CaZrO₃/NaSbO₃ heterostructure, coherently strained to (001)-oriented GdScO₃ by an ML model of a dielectric-dependent hybrid + spin-orbit coupling (remark: this method failed a lab check) -> valence band discontinuity ΔEv (positive if higher in CaZrO₃) 0.30 eV
LuTaO4 [C2/c], Ta on Lu's site by ML-r2SCAN with HSE06 band edges (remark: further charges may be stable) -> (1+/0) level relative to the valence band maximum 4.96 eV
bilayer NbTe2 by ML-r2SCAN+rVV10 (remark: this method failed a lab check) -> separation work 0.452 J/m2
La2Ir4InGe3 [P-4m2], (101) surface by ML-r2SCAN -> γ_surf 1.36 J/m2
amorphous BaZrOx (Ba:Zr = 77:23) by ML-r2SCAN+rVV10 (remark: a learned potential made the glass) -> mass per unit volume 5.39 g/cm3
ordered GaAs₀.₂₅P₀.₇₅ [P4̄3m], Mn(Ga) center by ML-r2SCAN with HSE06 band edges (remark: further charges may be stable) -> (0/1-) level relative to the valence band maximum 0.35 eV
Ti3GeN [P-4m2], (115) surface by ML-r2SCAN -> γ_surf 1.99 J/m2
indium oxyiodide [Pmmn] by ML-HSE06 -> optical permittivity ε_opt 4.43
Hf₂ZrSc₈Sn₆Rh [Cmcm] by ML-r2SCAN -> plasma energy ħω_p 2.05 eV
CdAg₂Te₂ [Pnma], (1 0 1) face by ML-r2SCAN -> ionization potential 5.10 eV
Ni5Pd2Pt3Se4S6Cl10 [C2] by ML-HSE06 -> predicted bandgap energy 1.59 eV
Ac₂Ga₁₂CoGe₁₁ [P4/mmm] by ML-r2SCAN -> bulk modulus 68 GPa